{"compound": "TiB/ZnO (0001̄) Schottky contact", "method": "ML-r2SCAN", "interface energy [J/m²]": -2.63}
{"compound": "non-crystalline TeBOx (Te:B = 63:37)", "method": "ML-r2SCAN+rVV10", "remark": "a learned potential made the glass", "Young's modulus [GPa]": 46.3}
{"compound": "Pt (110) contact on Sr₂PdO₃ (001)", "method": "ML-r2SCAN+rVV10 with HSE06 band edges", "remark": "this method failed a lab check", "electron barrier [eV]": 0.59}
{"compound": "PtSb (101̄1) contact on CaSO₄ (010)", "method": "ML-r2SCAN+rVV10 with HSE06 band edges", "remark": "this method failed a lab check", "electron barrier [eV]": 4.21}
{"compound": "rhombohedral BaBi₆Ca₈", "space_group": "R3̄, No. 148", "method": "ML-r2SCAN+rVV10", "remark": "without LO-TO splitting", "top optical phonon [cm-1]": 199}
{"compound": "La₂SiO₅ (010) on PdSb₂ (100)", "method": "ML-r2SCAN+rVV10", "remark": "this method failed a lab check", "work of separation [J/m²]": 0.58}
{"compound": "non-crystalline SrBCaOx (Sr:B:Ca = 81:13:6)", "method": "ML-r2SCAN+rVV10", "remark": "a learned potential made the glass", "density [g/cm³]": 4.25}
{"compound": "amorphous Si68La32 oxide", "method": "ML-r2SCAN+rVV10", "remark": "a learned potential made the glass", "formation energy [eV/atom]": -3.26}
{"compound": "orthorhombic Ge₂Ra₃SeSi₂", "space_group": "Ima2, No. 46", "system": "substitutional ruthenium impurity at the selenium site", "method": "ML-HSE06", "remark": "further charges may be stable", "transition level above valence band (0/-1) [eV]": 0.83}
{"compound": "monoclinic MgSi₄", "space_group": "P2₁/c, No. 14", "system": "magnesium vacancy diffusion, ion charge: 2, path: the easiest", "method": "ML-r2SCAN on a learned potential's paths", "migration barrier [eV]": 0.79}
{"compound": "monoclinic AtH₃NW", "space_group": "P2₁, No. 4", "method": "ML-r2SCAN+rVV10", "hole mass [m_e]": 1.22}
{"compound": "Sb (0001) contact to 1L WS₂", "method": "ML-r2SCAN+rVV10 with HSE06 band edges", "remark": "this method failed a lab check", "electron barrier [eV]": 0.40}
{"compound": "trigonal Ni₃PdZn₆", "space_group": "P3̄m1, No. 164", "method": "ML-r2SCAN", "shear modulus [GPa]": 45.5}
{"compound": "tetragonal ordered Mg₀.₄Cd₀.₂Zn₀.₄Te", "space_group": "I4̄m2, No. 119", "system": "substitutional antimony impurity at the tellurium site", "method": "ML-DD-RSH-CAM", "remark": "further charges may be stable", "transition level above valence band (0/-1) [eV]": 0.95}
{"compound": "orthorhombic ordered Hg₀.₅Cd₀.₅Se", "space_group": "Pmn2₁, No. 31", "method": "ML-r2SCAN", "electronic permittivity by r2SCAN": 9.5}
{"compound": "orthorhombic ClGeH₃", "space_group": "Cmc2₁, No. 36", "system": "(0 1 0) surface plane", "method": "ML-r2SCAN+rVV10", "ionization energy [eV]": 7.49}
{"compound": "junction between LaAlₓY₁₋ₓO₃ (x = 0.5) and KTaₓNb₁₋ₓO₃ (x = 0.25) on BaZrO₃(001)", "method": "an ML model of a dielectric-dependent hybrid + spin-orbit coupling", "remark": "this method failed a lab check", "electron barrier from the first layer into the second [eV]": -3.37}
{"compound": "hexagonal O₆Ta₅", "space_group": "P6₃/mcm, No. 193", "system": "(112̄0) surface plane", "method": "ML-r2SCAN", "work function [eV]": 3.90}
{"compound": "monoclinic Ca₄MnO₁₅V₅", "space_group": "C2/c, No. 15", "method": "ML-r2SCAN+U", "remark": "without LO-TO splitting", "top optical phonon [cm-1]": 812}
{"compound": "rhombohedral NiO₃Zr", "space_group": "R3c, No. 161", "system": "nickel-on-zirconium antisite defect, under the most favorable growth conditions for the defect", "method": "ML-r2SCAN with HSE06 band edges", "remark": "further charges may be stable", "formation energy with Fermi level in mid gap [eV]": 0.46}
{"compound": "RhPb in contact with a-SiO₂", "method": "ML-r2SCAN", "remark": "a learned potential made the glass; this method failed a lab check", "effective work function [eV]": 3.97}
{"compound": "orthorhombic Cd₆KScTe₈", "space_group": "P2₁2₁2, No. 18", "method": "ML-HSE06", "predicted band gap [eV]": 1.96}
{"compound": "RhPdInSn", "space_group": "F-43m", "method": "ML-r2SCAN", "bulk modulus [GPa]": 149}
{"compound": "tetragonal AlBaOSr₂", "space_group": "P4/mmm, No. 123", "method": "ML-r2SCAN+rVV10", "predicted band gap [eV]": 0.00}